ML estimates (not first-principles results).

Formula  Space group  Method  Quasi-static Q_LSPR (−ε1/ε2) at 633 nm
Nb5Pd4Ga  P4/mmm  ML-r2SCAN  0.4
orthorhombic BaLaAl6  Pmm2, #25  ML-r2SCAN  0.2